Machine-learning estimates for real and hypothetical materials (not simulated directly)

When NiIr₂ in No. 62 is calculated with ML-r2SCAN, the unscreened plasma frequency is 3.99 eV. We ran ML-r²SCAN, from the Fermi surface on BiPt₃O₆ in No. 65 and found that its average unscreened plasma frequency is 2.46 eV. When S at infinite dilution in body-centered cubic zinc is calculated with ML-r2SCAN, the heat of solution with respect to the pure elemental solute is 0.68 eV. We ran ML-r2SCAN on Ni₂Ge on a 3C-SiC(110) substrate and found that its specific interfacial energy is 1.93 J m⁻². We ran ML-r2SCAN on HgSb₄Te₇ in No. 115 and found that its ρ(300 K) is 104 μΩ-cm. We ran ML-r²SCANh on K₂Ga₂S₃ in No. 155 and found that its ΔEf is -1.14 eV/atom. We ran ML-r²SCAN+rVV10 on amorphous Hf68La24P8 oxynitride with 26% N (remark: a learned potential made the glass) and found that its modulus of elasticity is 123 GPa. We ran ML-r2SCAN on LaAg₄In in No. 216 and found that its ΔEf is -0.28 eV/atom. When a-Ge₀.₂₇Sb₀.₂₇Te₀.₄₆ is calculated with ML-r²SCAN+D3 (remark: a learned potential made the glass), the energy of formation is 0.05 eV/atom. When the NaLaNi(10-10) surface in No. 164 is calculated with ML-r2SCAN, the E_vac − EF is 2.56 eV. We ran an ML model of a dielectric-dependent hybrid with spin–orbit coupling on the junction between β-Al₀.₇₅In₀.₂₅GaO₃ and β-(Al₀.₇₅Ga₀.₂₅)₂O₃, strained to β-In₀.₅Ga₁.₅O₃ (010) (remark: this method failed a lab check) and found that its CBM of β-Al₁.₅Ga₀.₅O₃ relative to β-Al₀.₇₅In₀.₂₅GaO₃ is 0.80 eV. We ran ML-r²SCAN+rVV10 on C₁₅H₁₉IN₂O₄S₂ in No. 1 and found that its electron band mass is 8.5 m₀.